Surrogate-model predictions for materials that may not exist (not simulated directly)

F8Mg3Sr in #148 by ML-HSE06 -> estimated band gap 9.19 eV
Hg2OS in #3 by ML-HSE06 -> estimated band gap 1.75 eV
Ag3F23GaNi7 in #2 by ML-HSE06 -> estimated band gap 1.75 eV
NbNi2Te2 in Pnma by ML-HSE06 -> estimated band gap 0.00 eV
Ag3Cl8KZn2 in #187 by ML-HSE06 -> estimated band gap 3.71 eV
Cs2O6PdTe in #164 by ML-QSGW -> estimated band gap 5.99 eV
ScSbO4 in P21/c by ML-HSE06 -> estimated band gap 4.12 eV
O7Sb2Sn in #62 by ML-HSE06 -> estimated band gap 2.44 eV